Within ML-r²SCAN, quasi-harmonic to first order, Ca5Ga2Ge5 (C2/m) is found to have a mean linear thermal expansion coefficient at 300 K from r2SCAN of 16.4 ×10⁻⁶ K⁻¹.

Zn3Cd9BiBTe15 (P2/m) was studied in ML-r²SCAN+rVV10, where its average LTC at 300 K excluding isotope scattering, from r2SCAN Boltzmann transport calculations equals 0.93 W/(m K).

non-crystalline In2O3-SnO2-SiO2 (30.1 mol% SnO2 and 19.5 mol% SiO2, balance In2O3) was studied in ML-r2SCAN (remark: a learned potential made the glass), where its zero-frequency dielectric constant equals 14.3.

Within ML-r²SCAN with HSE06 band edges, TaV2 in contact with InAlP2(001) (remark: this method failed a lab check) is found to have a Schottky barrier height for electrons of 1.09 eV.

Within ML-r²SCAN with hybrid band edges, amorphous Hf0.9Si0.1O2 on Ge (remark: a learned potential made the glass; this method failed a lab check) is found to have a conduction-band offset (insulator minus the semiconductor) of 2.85 eV.

Within ML-r²SCAN with HSE06 band edges, a Sb-for-Sn substitution in Ca6SnO8 (Fm-3m) (at the allowed chemical potentials that minimize its formation energy) (remark: further charges may be stable) is found to have a defect formation energy E^f for a mid-gap Fermi level of -0.98 eV.

Within ML-r²SCAN+U, Sr4NbVCoRh11O26 (Cm) (remark: without LO-TO splitting) is found to have an ω_max(Γ) of 691 cm⁻¹.

Within ML-r2SCAN, a-HfSiO4 with an AgPt metal gate (remark: a learned potential made the glass) is found to have an unrelaxed work of separation of 0.54 J/m^2.

Within ML-r²SCAN+U+rVV10, Rb3LiCe2ICl11 (C2/c) is found to have an average electron effective mass of 48 m0.

Within ML-r2SCAN, non-crystalline SrO-SiO2-MgO-TiO2 (28 mol% SiO2, 17 mol% MgO and 6 mol% TiO2, balance SrO) (remark: a learned potential made the glass) is found to have a ΔE_form of -3.16 eV/atom.

Within ML-r2SCAN, crystalline Os3Tc on amorphous Al2O3 with 7 O/nm² between them (remark: a learned potential made the glass; this method failed a lab check) is found to have a gate electrode EWF of 5.91 eV.

Within ML-r²SCAN+rVV10, CrGaAgAsO8 (I4/m) is found to have an estimated electronic band gap of 0.36 eV.